Surrogate-model predictions

Task: estimate the ML-r2SCAN+rVV10 result for Pt (001) on top of YSi (010) (CrB structure) (remark: this method has passed no lab check, and failed one on pairs that react).
Answer: work of separation 4.44 J/m²

Task: estimate the ML-r2SCAN+rVV10 result for P63/mmc Sc2O2S(0001) on P-3m1 MgI2(0001).
Answer: work of separation 0.23 J/m²

Q: What does ML-r2SCAN+rVV10 give for the Ni₃Sn₄ (100) [C2/m]/PdTe (101̄1) [P6₃/mmc] interface?
A: The work of separation is 1.8 J/m².

Q: What does ML-r2SCAN+rVV10 give for the YB₂ (112̄0) [P6/mmm]/Co₂MnSi (110) [Fm3̄m] interface?
A: The work of separation is 3.21 J/m².

Task: estimate the ML-r2SCAN+rVV10 result for the Al (100) [Fm3̄m]/LaRhO₃ (001) [Pnma] interface (remark: this method failed a lab check: work of separation).
Answer: work of separation 3.24 J/m²

Task: estimate the ML-r2SCAN+rVV10 result for the HfPdSn (110) [F4̄3m]/ZrS₃ (001) [P2₁/m] interface.
Answer: work of separation 1.36 J/m²

Q: What does ML-r2SCAN+rVV10 give for the YGe (001) [Cmcm]/MoS₂ (0001) [P6₃/mmc] interface (remark: this method failed a lab check: work of separation)?
A: The work of separation is 0.83 J/m².

Q: What does ML-r2SCAN+rVV10 give for the LaPt₂ (111) [Fd3̄m]/Ca (110) [Fm3̄m] interface?
A: The work of separation is 2.22 J/m².

Q: What does ML-r2SCAN+rVV10 give for Ccce AuSn4(010) on P21/c Ag2SiS3(001) (remark: this method failed a lab check: work of separation)?
A: The work of separation is 0.46 J/m².

Q: What does ML-r2SCAN+rVV10 give for the HfW₂ (100) [Fd3̄m]/CoAsS (100) [Pca2₁] interface (remark: this method failed a lab check: work of separation)?
A: The work of separation is 4.27 J/m².

Task: estimate the ML-r2SCAN+rVV10 result for the Ga₂AsP (100) [P4̄m2] [zincblende (110)]/Sc₂Si₂O₇ (010) [C2/m] interface.
Answer: work of separation 0.5 J/m²

Task: estimate the ML-r2SCAN+rVV10 result for Fm-3m Pt(111) on P63/mmc SrAgP(0001) (remark: this method failed a lab check: work of separation).
Answer: work of separation 2.91 J/m²

Task: estimate the ML-r2SCAN+rVV10 result for the ZrB₁₂ (100) [Fm3̄m]/Na (100) [Im3̄m] interface.
Answer: work of separation 1.5 J/m²

Q: What does ML-r2SCAN+rVV10 give for the NiAl (111) [Pm3̄m]/CdBr₂ (0001) [P6₃mc] [4H polytype] interface (remark: this method failed a lab check: work of separation)?
A: The work of separation is 0.76 J/m².

Task: estimate the ML-r2SCAN+rVV10 result for the Al (111) [Fm3̄m]/KLaO₂ (0001) [R3̄m] interface (remark: this method failed a lab check: work of separation).
Answer: work of separation 0.33 J/m²

Q: What does ML-r2SCAN+rVV10 give for the Ir₃Si (001) [I4/mcm]/LaBO₃ (101) [Pnma] interface (remark: this method failed a lab check: work of separation)?
A: The work of separation is 1.11 J/m².